Estimates from a network trained on simulations.

| formula | space group | theory | solar absorptance of an opaque sample [%] |
|---|---|---|---|
| Mg5Rh4Ir | P4/mmm, #123 | ML-r2SCAN meta-GGA | 29.3 |
| Ba3In2Ag4Pt9 | P21/m, #11 | ML-r2SCAN meta-GGA | 42.3 |
| La5Sb2NSe | P4/mmm | ML-r²SCAN+rVV10 | 58.0 |
| Ta2Mn17Al2Ir3Ru6 | P-6 | ML-r2SCAN meta-GGA | 40.5 |